Crystal & Space group & Case & Functional & Remark & Result \\
\hline
La15W11.8Nb4.4O68.8 glass & - & - & ML-r²SCAN with HSE06's shift & a learned potential made the glass; this method failed a lab check & predicted optical gap E_opt from Tauc extrapolation 4.46 eV \\
MgHg2CdSe4 & I-42m & Al on Mg's site & ML-r²SCAN+rVV10 with HSE06 band edges & further charges may be stable & (0/+) level relative to the valence band maximum 1.13 eV \\
orthorhombic PbCl2(001)/tetragonal BaSrTi2O6(100) [perovskite (110)] & - & - & ML-r²SCAN+rVV10 & this method failed a lab check & W_sep 0.80 J m-2 \\
FeRhF6 & R-3 & Rh interstitial (Rh_i) & ML-r²SCAN with HSE06 band edges & further charges may be stable & (-/0) level relative to the valence band maximum 3.21 eV \\
Sc4Ge4Te2S3 (10-14) surface & R-3m & - & ML-DFT (r2SCAN) & - & WF 4.38 eV \\
La2CdMgTi2O9 & P21/c & - & ML-hybrid DFT (HSE06) & - & static εr 52.6 \\
Sn2Se (100) surface & Pnma & - & ML-DFT (r2SCAN) & - & surface energy σ 0.21 J m-2 \\
Si16.8B16.5Al3.3O63.4 glass & - & - & ML-DFT (r2SCAN) & a learned potential made the glass & static k value 3.79 \\
tetragonal FePd(100)/rhombohedral Al2O3(01-12) & - & - & ML-r²SCAN+rVV10 & this method failed a lab check & W_sep 1.57 J m-2 \\
NaSrGd2AlSnO8 (001) surface & P-42_1m & - & ML-DFT (r2SCAN) & - & E_vac − E_VBM 4.01 eV \\
InCa6Ir & C2/c & Ca–In exchange defect, charge: 0 & ML-DFT (r2SCAN) & - & site-exchange energy for two neighboring atoms 1.40 eV \\
Li2PbP2O7 & R-3m & - & ML-DFT (r2SCAN) & - & effective mass of electrons 1.02 mₑ \\
interface between NiAl(110) and Sr-terminated SrHfO3(101) & - & - & ML-r²SCAN+rVV10 with HSE06 band edges & - & n-type SBH 1.92 eV \\
wurtzite-derived Zn2PN3(100)/cubic InP(110) & - & - & ML-r²SCAN+rVV10 & this method failed a lab check & W_sep 0.75 J m-2 \\
SmZr2TiSi2Rh2 & P-6m2 & - & ML-DFT (r2SCAN) & 4f levels left out & predicted energy gap 0.00 eV \\
β-In0.5Ga1.5O3/β-In0.25Ga1.75O3 on β-Al0.5Ga1.5O3(010) & - & - & an ML model of a dielectric-dependent hybrid+SOC & this method failed a lab check & valence band offset ΔEv (positive if lower in β-In0.25Ga1.75O3) 0.09 eV \\
cubic MgAg(100)/cubic BaF2(111) & - & - & ML-r²SCAN+rVV10 & this method failed a lab check & W_sep 0.61 J m-2 \\
BiHBr2 homobilayer & - & - & ML-r²SCAN+rVV10 & this method failed a lab check & work of separation W_sep 0.210 J m-2 \\
PdCu on diamond(001) & - & - & ML-DFT (r2SCAN) & - & interfacial energy σ 4.18 J m-2 \\
Ho2Te3 & Fddd & - & ML-hybrid DFT (HSE06) & 4f levels left out & predicted energy gap 1.13 eV \\
BaCa3TiN4 & Cm & missing N atom (V_N) & ML-DD-RSH-CAM & further charges may be stable & (0/+) level relative to the valence band maximum 2.70 eV \\
Zr2Nb4Pt7 & R-3m & (11-26) surface & ML-DFT (r2SCAN) & - & surface energy σ 2.19 J m-2 \\
Cu2GeO5 & P1 & - & ML-hybrid DFT (HSE06) & - & predicted energy gap 1.59 eV \\
interface between Al(111) and Hf-terminated SrHfO3(010) & - & - & ML-r²SCAN+rVV10 with HSE06 band edges & - & n-type SBH 1.73 eV \\